A fitted model's guesses:

formula  space group  theory  result
CuP₂  P2₁/c  ML-GW (G0W0@HSE06)  predicted energy band gap 1.36 eV
LaThCo2Si4Rh2  P4/mmm  ML-DFT-r2SCAN  rigidity modulus 90 GPa